Machine-learning estimates, not calculations

Formula & Space group & System & Functional & Remark & Result \\
\hline
4H-SiC & P6$_{3}$mc & Mg–Te defect pair (Mg$_{Si}$–Te$_{Si}$) & surrogate hybrid DFT (HSE06) & shallow levels aren't counted & E(0/+) - E$_{VBM}$ 0.45 eV \\
θ-Al$_{2}$O$_{3}$ & C2/m & interstitial W (W$_{i}$) diffusion, q=0 & surrogate DFT (r2SCAN) & - & migration barrier 0.77 eV \\
HfO2 & Pca21 & Ti on Hf's site next to interstitial Be & estimated hybrid DFT (HSE06) & - & pair binding energy for Ti$_{Hf}^{2-}$ + Be$_{i}^{2-}$ -> (Ti$_{Hf}$–Be$_{i}$)$^{4-}$ (positive = bound) -0.09 eV \\
monoclinic ZrO$_{2}$ & - & O–Sc defect pair (O$_{Zr}$–Sc$_{Zr}$) & surrogate hybrid DFT (HSE06) & shallow levels aren't counted & E$_{CBM}$ - E(2−/−) 1.8 eV \\